Ba₆Mg₁₅Cu₁₆Pd₃₅ (Cm, monoclinic) | ML-r2SCAN | bandwidth of hyperbolic dispersion 0.000 eV
Y₆MgTe₂ (P6̄2m, hexagonal) | ML-r2SCAN | bandwidth of hyperbolic dispersion 0.000 eV
ScZnSiSnRh₄ (P2/m, monoclinic) | ML-r2SCAN | bandwidth of hyperbolic dispersion 0.000 eV
Mn₇ZnB₂N₂ (Pca2₁, orthorhombic) | ML-r2SCAN | bandwidth of hyperbolic dispersion 0.000 eV
Sc₄Pd₂InGa (P6̄m2, hexagonal) | ML-r2SCAN | bandwidth of hyperbolic dispersion 0.000 eV
Ca₂SbSn₆ (Amm2, orthorhombic) | ML-r2SCAN | bandwidth of hyperbolic dispersion 0.000 eV
ScRh₆GeSb₃ (P6̄m2, hexagonal) | ML-r2SCAN | bandwidth of hyperbolic dispersion 0.000 eV
Ca₂Cu₄AuBi₃ (P4̄m2, tetragonal) | ML-r2SCAN | bandwidth of hyperbolic dispersion 0.099 eV
CaMg₄ (Imma, orthorhombic) | ML-r2SCAN | bandwidth of hyperbolic dispersion 0.000 eV
Ca₄In₂Ga₃Rh₃ (Pm, monoclinic) | ML-r2SCAN+rVV10 | bandwidth of hyperbolic dispersion 0.000 eV
TaRu2Sn (P4/mmm) | ML-r2SCAN | bandwidth of hyperbolic dispersion 0.119 eV
SrLaMg₄Al₂Pd₈ (R3̄m, rhombohedral) | ML-r2SCAN | bandwidth of hyperbolic dispersion 0.000 eV
YAl₈Ag₂ (C2/m, monoclinic) | ML-r2SCAN | bandwidth of hyperbolic dispersion 0.000 eV
SrRh6PAl3 (P-6m2) | ML-r2SCAN | bandwidth of hyperbolic dispersion 0.000 eV
LaRh (P6₃/mmc, hexagonal) | ML-r2SCAN | bandwidth of hyperbolic dispersion 0.000 eV
Se₂Ni₄SiP₃ (P4mm, tetragonal) | ML-r2SCAN | bandwidth of hyperbolic dispersion 0.000 eV
Pd₅PtAg₆ (Immm, orthorhombic) | ML-r2SCAN | bandwidth of hyperbolic dispersion 0.000 eV
WCO (Pc) | ML-r2SCAN | bandwidth of hyperbolic dispersion 0.004 eV
AgFe₆Al₂ (Immm, orthorhombic) | ML-r2SCAN | bandwidth of hyperbolic dispersion 0.000 eV
YTi₂CuIr (I4mm, tetragonal) | ML-r2SCAN | bandwidth of hyperbolic dispersion 0.000 eV
La₂Ag₂Sn₃ (Cmcm, orthorhombic) | ML-r2SCAN | bandwidth of hyperbolic dispersion 0.000 eV
Sr₁₂CaY₂Sc (P4/mmm, tetragonal) | ML-r2SCAN | bandwidth of hyperbolic dispersion 0.000 eV
La₂Pd₇Al₁₂ (P6̄, hexagonal) | ML-r2SCAN | bandwidth of hyperbolic dispersion 0.000 eV
Y₄NiSi (I422, tetragonal) | ML-r2SCAN | bandwidth of hyperbolic dispersion 0.000 eV
Ca₈La₆AlZn₂Ga₁₁ (C2, monoclinic) | ML-r2SCAN | bandwidth of hyperbolic dispersion 0.000 eV
LaZr₅Sn₂ (Immm, orthorhombic) | ML-r2SCAN | bandwidth of hyperbolic dispersion 0.000 eV
LaYIrSn₂ (C2/m, monoclinic) | ML-r2SCAN | bandwidth of hyperbolic dispersion 0.000 eV
SrZn₂As₃N₃ (I4̄m2, tetragonal) | ML-r2SCAN | bandwidth of hyperbolic dispersion 0.288 eV
Ti₃MnFe₄Au₁₆ (C2/m, monoclinic) | ML-r2SCAN | bandwidth of hyperbolic dispersion 0.000 eV
SrPt₉Ga₂ (P4/mmm, tetragonal) | ML-r2SCAN | bandwidth of hyperbolic dispersion 0.000 eV
Nb₃Pd₇Te₂ (Immm, orthorhombic) | ML-r2SCAN | bandwidth of hyperbolic dispersion 0.000 eV
Sr₃Mn₂ScO₉ (P3̄m1, trigonal) | ML-r2SCAN+U | bandwidth of hyperbolic dispersion 0.001 eV